Machine-learning estimates, not calculations

{"compound": "hexagonal Mg(0001) on top of tetragonal Pd4Se(110)", "method": "surrogate r2SCAN+rVV10", "work of separation [J/m²]": 3.38}
{"compound": "hexagonal Cd(10-11) on top of cubic Li3Sb(111)", "method": "surrogate r2SCAN+rVV10", "remark": "this method failed a lab check: work of separation", "work of separation [J/m²]": 0.83}